At the ML-r²SCAN level, Pd9Sc2V [P4/mmm, #123] shows a lowest-energy plasmon of 8.8 eV.
At the ML-r²SCAN level, As6LaMg4Sn4 [C2/m, #12] shows a lowest-energy plasmon of 14.9 eV.
At the ML-r²SCAN level, AgBaCaPtSr6 [Pm, #6] shows a lowest-energy plasmon of 5.4 eV.
According to ML-r²SCAN, Au3Co2MgNi3Ta3 [Fmm2, #42] has a lowest-energy plasmon of 14.5 eV.
At the ML-r²SCAN level, Rh2NbSi [P4/mmm] shows a lowest-energy plasmon of 19.9 eV.
At the ML-r²SCAN level, Mn2Pd [Cmcm] shows a lowest-energy plasmon of 10.3 eV.
At the ML-r²SCAN level, Ge2RhSr [Cmcm, #63] shows a lowest-energy plasmon of 14.3 eV.
At the ML-r²SCAN level, Au3NiZn [P21/m, #11] shows a lowest-energy plasmon of 13.5 eV.
According to ML-r²SCAN, Al3Ir2Sb [P4/mmm, #123] has a lowest-energy plasmon of 19.9 eV.
At the ML-r²SCAN level, Ca14Co9Ga7RhSr7 [P4/mmm, #123] shows a lowest-energy plasmon of 10.4 eV.
According to ML-r²SCAN, Ge3Zn3O [Pmc21] has a lowest-energy plasmon of 14.1 eV.
At the ML-r²SCAN level, Ga3PtSc2 [P21/m, #11] shows a lowest-energy plasmon of 14.6 eV.
At the ML-r²SCAN level, Ag4AsS5 [I4] shows a lowest-energy plasmon of 16.4 eV.
At the ML-r²SCAN level, Ba3Zn11 [Immm, #71] shows a lowest-energy plasmon of 10.1 eV.
According to ML-r²SCAN, Mn4Cu8SbAs3Se16 [Cmcm] has a lowest-energy plasmon of 18.2 eV.
At the ML-r²SCAN level, As4Ir3RuY2 [P2221, #17] shows a lowest-energy plasmon of 19.6 eV.
According to ML-r²SCAN, Al8In2Pd [Immm, #71] has a lowest-energy plasmon of 14.5 eV.
According to ML-r²SCAN, Al7La2Pd [P-4m2, #115] has a lowest-energy plasmon of 13.6 eV.
At the ML-r²SCAN level, Co8Cu [I4/mmm, #139] shows a lowest-energy plasmon of 11.6 eV.
At the ML-r²SCAN level, Ba10Ir9Mo15Pt6 [Immm, #71] shows a lowest-energy plasmon of 10.7 eV.
At the ML-r²SCAN level, Ca2Ni5Sn9Sr6 [Pnma, #62] shows a lowest-energy plasmon of 12.4 eV.
According to ML-r²SCAN, MoNb6 [Pmma, #51] has a lowest-energy plasmon of 10.6 eV.
At the ML-r²SCAN level, Er2Al2Sn [Immm] shows a lowest-energy plasmon of 14.1 eV.
At the ML-r²SCAN level, Co2La [P63/mmc, #194] shows a lowest-energy plasmon of 11.9 eV.